Al1 Sb1 Te3 [Pnma, #62]; ML-r2SCAN+rVV10 shifted to the HSE06 gap; direct absorption onset at α = 1 μm⁻¹ 1.56 eV
Ba1 F1 Fe1 Sb1 [P4/nmm, #129]; ML-r2SCAN shifted to the HSE06 gap; direct absorption onset at α = 1 μm⁻¹ 1.04 eV
LiVS2 [P31m]; ML-r2SCAN shifted to the HSE06 gap; direct absorption onset at α = 1 μm⁻¹ 1.59 eV
C₉H₁₃N₃OSFe [P2₁, #4]; ML-r2SCAN+rVV10 shifted to the HSE06 gap; direct absorption onset at α = 1 μm⁻¹ 4.13 eV
Ca2Hf3S8 [I41]; ML-r2SCAN+rVV10 shifted to the HSE06 gap; direct absorption onset at α = 1 μm⁻¹ 2.79 eV
As1 Cl1 O2 Sn1 [Cmcm, #63]; ML-r2SCAN shifted to the HSE06 gap; direct absorption onset at α = 1 μm⁻¹ 3.62 eV
Te3H32SeN24O2 [Cm]; ML-r2SCAN+rVV10 shifted to the HSE06 gap; direct absorption onset at α = 1 μm⁻¹ 4.18 eV
Be3 O23 Os3 Rb19 [C2/m, #12]; ML-r2SCAN shifted to the HSE06 gap; direct absorption onset at α = 1 μm⁻¹ 1.50 eV
Ge1 O6 Sn2 [P4₂/mnm, #136]; ML-r2SCAN shifted to the HSE06 gap; direct absorption onset at α = 1 μm⁻¹ 3.84 eV
La1 O6 Os1 Sr2 [P2₁/c, #14]; ML-r2SCAN shifted to the HSE06 gap; direct absorption onset at α = 1 μm⁻¹ 2.87 eV
LiCdVO4 [Pnma]; ML-r2SCAN shifted to the HSE06 gap; direct absorption onset at α = 1 μm⁻¹ 4.92 eV
B4 Dy1 Mo1 [Pbam, #55]; ML-r2SCAN shifted to the HSE06 gap; direct absorption onset at α = 1 μm⁻¹ 0.66 eV
Al1 Ga1 In2 Te6 [C2/c, #15]; ML-r2SCAN+rVV10 shifted to the HSE06 gap; direct absorption onset at α = 1 μm⁻¹ 1.47 eV
Al2 Cd3 Se6 [R3, #146]; ML-r2SCAN shifted to the HSE06 gap; direct absorption onset at α = 1 μm⁻¹ 2.48 eV
Cl7 K1 Mg2 Rb2 [I4/mmm, #139]; ML-r2SCAN shifted to the HSE06 gap + SOC; direct absorption onset at α = 1 μm⁻¹ 6.29 eV
NiAlO(AsO4) [C2/c]; ML-r2SCAN shifted to the HSE06 gap; direct absorption onset at α = 1 μm⁻¹ 4.82 eV
Na5 O4 Sc1 [P2/m, #10]; ML-r2SCAN shifted to the HSE06 gap; direct absorption onset at α = 1 μm⁻¹ 3.98 eV
H1 P1 Rb2 Zn1 [P2₁/m, #11]; ML-r2SCAN shifted to the HSE06 gap; direct absorption onset at α = 1 μm⁻¹ 2.76 eV
Cu1 Mg1 Sc1 Te3 [P2₁/m, #11]; ML-r2SCAN+rVV10 shifted to the HSE06 gap; direct absorption onset at α = 1 μm⁻¹ 1.26 eV
Cs3K2PdF9 [P-3m1]; ML-r2SCAN shifted to the HSE06 gap; direct absorption onset at α = 1 μm⁻¹ 4.41 eV
CrV(PO4)2I2 [Pm]; ML-r2SCAN+U shifted to the HSE06 gap; direct absorption onset at α = 1 μm⁻¹ 1.96 eV
Ba₂GdSbO₆ double perovskite; ML-r2SCAN shifted to the HSE06 gap; direct absorption onset at α = 1 μm⁻¹ 6.05 eV
bismuth fluoride [Pbca, #61]; ML-r2SCAN+U shifted to the HSE06 gap; direct absorption onset at α = 1 μm⁻¹ 6.46 eV
Br2 H10 N4 P12 Pb1 [P1̄, #2]; ML-r2SCAN+rVV10 shifted to the HSE06 gap; direct absorption onset at α = 1 μm⁻¹ 3.46 eV
As5 Br1 Ca8 [I4̄, #82]; ML-r2SCAN+rVV10 shifted to the HSE06 gap; direct absorption onset at α = 1 μm⁻¹ 2.33 eV
Cu1 F24 Fe3 Sn4 [Cmcm, #63]; ML-r2SCAN+U shifted to the HSE06 gap; direct absorption onset at α = 1 μm⁻¹ 2.42 eV
K4 Mg1 Pb1 Se8 Zr2 [P1̄, #2]; ML-r2SCAN shifted to the HSE06 gap + SOC; direct absorption onset at α = 1 μm⁻¹ 1.88 eV
Li2Cu2Sn3Ge3Te8 [P-1]; ML-r2SCAN+rVV10 shifted to the HSE06 gap; direct absorption onset at α = 1 μm⁻¹ 1.18 eV
C₁₅H₁₀KNO₅ [P2₁, #4]; ML-r2SCAN+rVV10 shifted to the HSE06 gap; direct absorption onset at α = 1 μm⁻¹ 2.94 eV
CaTh2TeO8 [Cmmm]; ML-r2SCAN shifted to the HSE06 gap; direct absorption onset at α = 1 μm⁻¹ 4.89 eV
Al1 Be1 Cu1 Mo1 S10 Si2 [P3₁, #144]; ML-r2SCAN shifted to the HSE06 gap; direct absorption onset at α = 1 μm⁻¹ 1.40 eV
C₇H₉Cl₂GaN [C2/m, #12]; ML-r2SCAN+rVV10 shifted to the HSE06 gap; direct absorption onset at α = 1 μm⁻¹ 4.43 eV